CsPuAgF6 in R-3 by ML-HSE06 -> predicted band gap 3.0 eV
RbNaHfF6 in Cmcm by ML-HSE06 -> predicted band gap 9.2 eV
tetragonal V(AsO4)F in P41 by ML-HSE06 -> predicted band gap 3.5 eV
Ge3P2N2 in P-1 by ML-HSE06 -> predicted band gap 0.8 eV
rhombohedral Ba4MgMnF12 in R-3m by ML-HSE06 -> predicted band gap 6.1 eV
CdGe2Se2 in R3m by ML-HSE06 -> predicted band gap 0.6 eV
rhombohedral CaCdGe4O10 in R32 by ML-DD-r²SCANH with spin-orbit coupling -> predicted band gap 5.7 eV
trigonal La3Ga3Ru3Se5O10 in P31 by ML-GW (G0W0 from r²SCAN) -> predicted band gap 1.3 eV
orthorhombic Sr2CuPtO4 in Aem2 by ML-HSE06 -> predicted band gap 2.2 eV
CdAl4P4S in Pmn21 by ML-HSE06 -> predicted band gap 2.7 eV
triclinic Cd3Zn7Ga4Se15 in P1 by ML-DD-r²SCANH with spin-orbit coupling -> predicted band gap 2.2 eV
CaLaAsTe in R3m by ML-HSE06 -> predicted band gap 1.2 eV
monoclinic CsRb2K2ReO6 in C2/m by ML-HSE06 -> predicted band gap 3.6 eV
monoclinic Ca2Sc3S6 in C2/m by ML-HSE06 -> predicted band gap 0.0 eV
Na3Er2SbS6 in C2/m by ML-HSE06 (remark: 4f levels left out) -> predicted band gap 2.9 eV
tetragonal Hf2Ru5SiB2 in P4/mmm by ML-HSE06 -> predicted band gap 0.0 eV
ScGeCd3 in Pnnm by ML-DD-r²SCANH with spin-orbit coupling -> predicted band gap 0.4 eV
rhombohedral BaIr6Ga12 in R-3m by ML-HSE06 -> predicted band gap 0.0 eV
tetragonal NaZnSiO2(LaO3) in I4 by ML-HSE06 -> predicted band gap 4.8 eV
SrGd2Al2PbO8 in Ama2 by ML-HSE06 -> predicted band gap 4.7 eV
monoclinic Tl23AlTh12Se36 in Cm by ML-HSE06 -> predicted band gap 1.9 eV
triclinic CsNaV2Mo2O12 in P1 by ML-HSE06 -> predicted band gap 3.5 eV
rhombohedral Cu4Hf7S16 in R3m by ML-HSE06 -> predicted band gap 1.2 eV
monoclinic K2CeS3 in C2/m by ML-HSE06 -> predicted band gap 2.4 eV
RbLiGe6As6 in Pmc21 by ML-HSE06 -> predicted band gap 1.4 eV
monoclinic RbGe5Br11 in C2/m by ML-HSE06 -> predicted band gap 2.7 eV
Rb2PtI4Br2 in C2/m by ML-HSE06 -> predicted band gap 1.2 eV
orthorhombic LiCaBiWO6 in Pna21 by ML-HSEsol -> predicted band gap 4.4 eV
monoclinic Ba4AsPBr2 in P2/m by ML-HSE06 -> predicted band gap 1.7 eV
monoclinic Cs2Tl3Cl5 in C2/m by ML-HSE06 -> predicted band gap 3.9 eV
Zr2Si3S in Cmcm by ML-HSE06 -> predicted band gap 0.0 eV
hexagonal Cd6SnSe4S4 in P-6c2 by ML-HSE06 -> predicted band gap 1.2 eV